Machine-learning estimates, not calculations

| Formula | Symmetry | System | Functional | Remark | Result |
|---|---|---|---|---|---|
| B4 ZnO | - | complex of Nb in place of one Zn atom and Sn at a Zn site | ML-HSE06 | - | charge-conserving binding energy for Nb_Zn(+3) + Sn_Zn(+2) → Nb_Zn–Sn_Zn(+5) -2.17 eV |
| YF3 | Pnma | diffusing Pt interstitials, q = +4, orthorhombic | ML-predicted r2SCAN | - | migration barrier 2.43 eV |
| 4H-SiC | - | nearest-neighbour pair of F on the C sublattice and substitutional O on the C site | estimated HSE06 | shallow levels aren't counted | +2/+1 thermodynamic level below the CBM 1.58 eV |
| zinc-blende GaAs | - | Mg on Ga's site next to interstitial Cr | surrogate HSE06 | - | energy released by the reaction Mg_Ga(-1) + Cr_i(+2) → Mg_Ga–Cr_i(+1) 0.87 eV |
| HfZrO4 | Pc | Be_Zr-Ga_Hf complex, an ordered alloy | surrogate HSE06 | - | defect-pair binding energy for Be_Zr(+1) + Ga_Hf(-1) → Be_Zr–Ga_Hf(0) 1.13 eV |
| wurtzite AlN | - | nearest-neighbor pair of a N atom at an interstitial site and C in place of one N atom | ML-estimated HSE06 | shallow levels aren't counted | energy of the +3/+2 transition above the valence band top 0.46 eV |
| HfO2 | P21/c | interstitial Co diffusion, monoclinic, charge +3 | surrogate r2SCAN | - | rate-limiting migration barrier 3.74 eV |
| rutile GeO2 | P42/mnm | nearest-neighbour configuration of one F atom in place of a host O atom and Ba substituting for Ge | ML-estimated HSE06 | - | association energy for Ba_Ge(-1) + F_O(+1) → Ba_Ge–F_O(0) 1.43 eV |
| m-ZrO2 | - | calcium in place of one zirconium atom paired with phosphorus on the oxygen site | ML-estimated HSE06 | - | binding energy for all-neutral constituents 4.09 eV |
| silicon | - | Ag at a site normally held by Si directly beside the Pt_Si substitutional defect | ML-estimated HSE06 | - | pair binding energy for a Fermi level at mid-gap 1.54 eV |
| germanium | - | Ga_Ge-Cl_i pair | estimated HSE06 | - | charge-neutral pair binding energy 1.32 eV |
| diamond | - | F on C's site next to S on C's site | ML-HSE06 | shallow levels aren't counted | transition level for 0/-1 relative to the VBM 3.46 eV |
| beta-Si3N4 | P63/m | nearest-neighbour pair of the P_N substitutional defect and a single Si vacancy | ML-HSE06 | - | binding energy (positive if they attract) (P_N(0) + v_Si(-3) → P_N–v_Si(-3)) 2.48 eV |
| rutile SnO2 | P42/mnm | first-neighbour pair formed by P on the Sn sublattice and Zn on the Sn sublattice | estimated HSE06 | shallow levels aren't counted | thermodynamic charge transition level (0/-1) from the valence band 1.11 eV |
| Al | Fm-3m | F_Al–V_Al pair, fcc | ML-estimated r2SCAN | - | migration barrier 0.89 eV |
| Y2O3 | Ia-3 | S migration by the interstitial mechanism, bixbyite, charge 0 | ML-estimated r2SCAN | - | migration energy 1.21 eV |
| h-BN | P63/mmc | Hf on the B site paired with a V_B vacancy | estimated HSE06 | - | binding energy, neutral complex from neutral partners 6.01 eV |
| zinc-blende GaP | F-43m | Ba in place of one Ga atom next to a Re_Ga substitution | ML-estimated HSE06 | shallow levels aren't counted | (0/-1) level measured from the valence band maximum 1.31 eV |
| beta-Ga2O3 | C2/m | substitutional silicon on the gallium sublattice beside substitutional iron on the gallium sublattice | estimated HSE06 | - | equilibrium binding energy at the host's own trapped hole's level -0.23 eV |
| α-Al2O3 | - | interstitial Fe as a nearest neighbour of substitutional P on the Al site | surrogate HSE06 | - | binding energy for all-neutral constituents 1.54 eV |
| α-quartz SiO2 | - | first-neighbour pair formed by one F atom in an interstitial position and a vacant Si site | surrogate HSE06 | - | pair binding energy at total charge -5 -1.56 eV |
| anatase TiO2 | - | complex of Al at a Ti site and a Mn_Ti substitution | estimated HSE06 | - | binding energy (attraction positive) for Al_Ti(-1) + Mn_Ti(-1) → Al_Ti–Mn_Ti(-2) -0.05 eV |
| zinc-blende SiGe | F-43m | N on Si's site next to Sn on Ge's site, an ordered alloy | ML-predicted HSE06 | shallow levels aren't counted | +1/0 level relative to the VBM 0.41 eV |
| CaF2 | Fm-3m | Ga_Ca-C_i pair | ML-predicted HSE06 | shallow levels aren't counted | energy of the 0/-1 transition above the valence band top 7.55 eV |
| HfSiO4 | I41/amd | Sb substituting for Hf next to W at a Si site | ML-HSE06 | - | charge-conserving binding energy for Sb_Hf(+1) + W_Si(+2) → Sb_Hf–W_Si(+3) -0.64 eV |
| bulk 2H-WS2 | - | 0 state of mobile interstitial Be | ML-predicted r2SCAN | - | migration barrier 0.88 eV |
| cubic Sc2O3 | - | Cl_i interstitial paired with a manganese interstitial | ML-predicted HSE06 | shallow levels aren't counted | thermodynamic charge transition level (+3/+2) from the valence band 2.23 eV |
| bixbyite In2O3 | - | Lu_In-Ti_In complex | ML-predicted HSE06 | - | binding energy for all-neutral constituents 0.07 eV |
| wurtzite GaN | - | Cd_Ga-O_i complex | surrogate HSE06 | shallow levels aren't counted | ε(0/-1) − E_V 1.19 eV |
| fluorite CeO2 | - | nearest-neighbor pair of a P atom occupying a Ce site and La on the Ce site | estimated HSE06 | - | neutral-state association energy 3.1 eV |